compound & symmetry & method & estimated smallest direct gap [eV] \\
\hline
VCa$_2$SbO$_6$ & P2$_1$/m, no. 11 & ML-r2SCAN+U & 1.12 \\
InCaRbCl$_6$ & P312, no. 149 & ML-HSE & 5.41 \\